Surrogate-model predictions

Within estimated HSE, a Mg-for-B substitution next to a P-for-B substitution in cubic BN (F-43m, No. 216) is found to have a binding energy of the complex (Mg(B)[−1] + P(B)[+2] → (Mg(B)-P(B))[+1], positive if bound) of 1.62 eV.
P on Si's site next to a vacancy of Si in 4H-SiC (P63mc) was studied in estimated HSE, where its binding energy of the complex (P(Si)[+1] + v(Si)[−4] → (P(Si)-v(Si))[−3], positive if bound) equals 1.92 eV.
Ca on In's site next to a vacancy of O in bixbyite In2O3 (Ia-3) was studied in surrogate HSE, where its binding energy of the complex (Fermi energy at mid-gap, positive if bound) equals 1.02 eV.
Within estimated HSE, a C-for-Al substitution next to an In-for-Al substitution in alpha-Al2O3 (R-3c, No. 167) is found to have a binding energy of the complex (C(Al)[0] + In(Al)[0] → (C(Al)-In(Al))[0], positive if bound) of 0.45 eV.